Surrogate-model predictions

Fm-3m Ir2P(110) on P-62m TaN(11-20) / surrogate r2SCAN+rVV10 / work of separation 2 J/m²
rhombohedral Ni3Se2(10-11) on top of cubic CdTe(100) / surrogate r2SCAN+rVV10 (remark: this method failed a lab check: work of separation) / work of separation 0.4 J/m²
cubic RuAl(110) on top of hexagonal MoTe2(0001) / surrogate r2SCAN+rVV10 (remark: this method failed a lab check: work of separation) / work of separation 1.4 J/m²
Cmcm CaAg(010) on C2/m CuAl(001) / surrogate r2SCAN+rVV10 / work of separation 2.1 J/m²